| Formula | Symmetry | System | Theory | Remark | Result |
|---|---|---|---|---|---|
| chalcopyrite MgGeSb$_{2}$ | - | Li substituting for Mg (LiMg), defect formation energy minimized over growth conditions | ML-r2SCAN+rVV10 with HSE06 band edges | further charges may be stable | formation energy with the Fermi level at midgap 0.42 eV |
| Nb$_{2}$Fe | Cmmm | Fe–Nb antisite pair, charge: 0 | ML-r²SCAN | - | ΔE for site exchange of a nearby atom pair 0.56 eV |
| CaSr$_{2}$Y$_{4}$ | R$\bar{3}$m | - | ML-r²SCAN | - | compression modulus 24.3 GPa |
| Ca$_{2}$NF | Fd$\bar{3}$m | Gd substituting for Ca (GdCa) | ML-r2SCAN with HSE06 band edges | further charges may be stable; 4f levels left out | (0/-) acceptor level above the valence band 2.22 eV |
| LaInGe$_{2}$(332) surface | I4/mcm | - | ML-RPBE | - | energy of nitrogen adsorption with the revised Perdew–Burke–Ernzerhof (RPBE) functional 0.09 eV |
| C solute in hcp Co at 850 K | - | - | ML-r²SCAN | - | ΔG$_{seg}$ at grain boundaries -0.54 eV |
| BeZnS$_{2}$ | P$\bar{4}$m2 | - | ML-r²SCAN | - | r2SCAN high-frequency relative permittivity 5.22 |
| Ti12CuAgGeBi | P4mm | - | ML-LDA | - | compression modulus 132 GPa |